Surrogate-model predictions

[estimated r²SCAN+rVV10] PrOCl(001) [P4/nmm]/LiC(011) [Immm] junction: work of separation per unit area = 0.22 J/m^2
[estimated r²SCAN+rVV10] R-3m TlBiTe2(01-12) on Fm-3m Li3Sb(111): work of separation per unit area = 0.57 J/m^2
[estimated r²SCAN+rVV10] IrO2(110) [P4_2/mnm]/TmTl(111) [Pm-3m] junction: work of separation per unit area = 4.23 J/m^2
[estimated r²SCAN+rVV10] Li(111) [Im-3m]/Pd2Si(0001) [P-62m] junction: work of separation per unit area = 2.42 J/m^2
[estimated r²SCAN+rVV10] Fe(110) [Im-3m]/Mo2N(100) [I4_1/amd] junction: work of separation per unit area = 4.08 J/m^2
[estimated r²SCAN+rVV10] SrSi6N8(100) [Imm2]/PbTe(100) [Fm-3m] junction: work of separation per unit area = 1.03 J/m^2
[estimated r²SCAN+rVV10] Fm-3m Ni(111) on F-43m AlSb(111)A (remark: this method failed a lab check: work of separation): work of separation per unit area = 2.52 J/m^2
[estimated r²SCAN+rVV10] I41/amd Mo2N(001) on F-43m SiGe(110) (remark: this method failed a lab check: work of separation): work of separation per unit area = 2.47 J/m^2
[estimated r²SCAN+rVV10] Pnma Nb2C(100) on P4/nmm BiOBr(001) (remark: this method failed a lab check: work of separation): work of separation per unit area = 1.14 J/m^2
[estimated r²SCAN+rVV10] Sr2Nb5O9(001) [P4/mmm]/CaAg(001) [Cmcm] junction: work of separation per unit area = 1.57 J/m^2
[estimated r²SCAN+rVV10] Ir(100) [Fm-3m]/CuRhO2(01-12) [R-3m] junction (remark: this method failed a lab check: work of separation): work of separation per unit area = 3.1 J/m^2
[estimated r²SCAN+rVV10] CoSi(110) [P2_13]/KI(110) [Fm-3m] junction (remark: this method failed a lab check: work of separation): work of separation per unit area = 0.38 J/m^2
[estimated r²SCAN+rVV10] P6/mmm VB2(10-11) on P6/mmm HfB2(10-11): work of separation per unit area = 3.27 J/m^2
[estimated r²SCAN+rVV10] CoSi(111) [P2_13]/HfMo2(111) [Fd-3m] junction: work of separation per unit area = 4.69 J/m^2
[estimated r²SCAN+rVV10] Ir(001) on B-terminated NbB2(0001) (remark: this method has passed no lab check, and failed one on pairs that react): interface separation energy = 5.16 J/m^2
[estimated r²SCAN+rVV10] NbSb2(001) [C2/m]/Li2PdO2(001) [Immm] junction (remark: this method failed a lab check: work of separation): work of separation per unit area = 1.3 J/m^2
[estimated r²SCAN+rVV10] Os(0001) on BaWO4(001) (remark: this method failed a lab check: a work of adhesion's change between two substrates): interface separation energy = 0.87 J/m^2
[estimated r²SCAN+rVV10] MgAu(111) [Pm-3m]/Ru5Si3(010) [Pbam] junction: work of separation per unit area = 2.94 J/m^2
[estimated r²SCAN+rVV10] NbIr(110) [P4/mmm]/GeTe(110) [Fm-3m] junction (remark: this method failed a lab check: work of separation): work of separation per unit area = 2.76 J/m^2
[estimated r²SCAN+rVV10] R32 Ni3S2(21-31) on P4mm PbTiO3(210) (remark: this method failed a lab check: work of separation): work of separation per unit area = 0.88 J/m^2
[estimated r²SCAN+rVV10] K(110) [Im-3m]/Ru(10-11) [P6_3/mmc] junction: work of separation per unit area = 1.23 J/m^2
[estimated r²SCAN+rVV10] LaSeF(10-12) [P6_3/mmc]/CaZnF4(101) [I4_1/a] junction: work of separation per unit area = 1.18 J/m^2
[estimated r²SCAN+rVV10] Mo3Ge(110) [Pm-3n]/Sc5Si3(10-10) [P6_3/mcm] junction: work of separation per unit area = 4.2 J/m^2
[estimated r²SCAN+rVV10] Bi(0001) on YTaO4(010) (remark: this method failed a lab check: a work of adhesion's change between two substrates): interface separation energy = 0.36 J/m^2